These calculated values have been blurred a little, so none is exact.

Based on approximate PBE0, the complex binding energy for (Lu_Hf–N_O)²⁺ formed from Lu_Hf⁻ + N_O³⁺ (positive means attraction) for the Lu-N pair (Lu_Hf–N_O) in baddeleyite-type HfO₂ (remark: the host may rearrange around Lu_Hf–N_O(+2); the host may rearrange around N_O(+3)) is estimated at 0.99 eV.
For substitutional C on the Ge site at the GaAs/Ge(110) interface (1.46×10¹⁴ per cm²), the approximate hybrid DFT (HSE06) energy on the substitutional site in the first atomic layer of Ge relative to the main interface site is about 0.0 eV.
Within approximate hybrid DFT (HSE06), the (2+/+) defect level above the top of the valence band for the Ga-Ti pair (Ga_In–Ti_In) in cubic In₂O₃ comes to 0.5 eV.
The approximate hybrid DFT (HSE06) prediction for the CBO (Ge relative to Si) of the Ge-on-Si(111) heterointerface is about 0.42 eV.
